Estimates, from a fitted model

For each compound: ML-estimated lattice thermal conductivity [W/(m K)]; ML-estimated formation enthalpy [eV/atom]; ML-estimated melting point [K]
F-43m CoSnW = 4.41, 0.05, 1600
KZn4As3 = 1.08, -0.37, 1200
RhBaS = 2.56, -1.3, 1700
EuPd2Si1.88Ge0.12 = 4.55, -0.8, 1600
Ca1.72Ni1.28P = 4.68, -0.8, 1400
P2/m SrGa2As2 = 4.44, -0.77, 1400
SnGe0.25Sb2Te0.75 = 1.01, -0.14, 750
GdPb = 3.59, -0.70, 1700